| crystal | space group | method | remark | result |
|---|---|---|---|---|
| SrBCoO4 | #39 | ML-r²SCAN+U | - | ΔH_f -2.4 eV atom⁻¹ |
| PtGe2/AlN(0001) stack | - | ML-r²SCAN with HSE06 band edges | this method failed a lab check | Schottky barrier Φ_n 2.8 eV |
| amorphous Ga43Sb17Te16Se24 | - | ML-HSE | a learned potential made the glass | estimated energy gap excluding band tails 1.8 eV |
| GeC | F-43m | ML-HSE06+D3 | - | estimated band gap E_g 2.5 eV |
| CdPtF6 | #2 | ML-r²SCAN+rVV10 | - | r2SCAN-BTE orientationally averaged lattice thermal conductivity at room temperature in the isotopically pure limit 2.1 W/mK |
| BiSbCl6 | #1 | ML-HSE | - | estimated band gap E_g 3.8 eV |
| amorphous As61Ta34Ti5 oxide | - | ML-HSE | a learned potential made the glass | estimated band gap E_g including band-tail states 4.5 eV |
| Ga4AlP5 | #82 | ML-r²SCAN | - | modulus of rigidity (G) 56 GPa |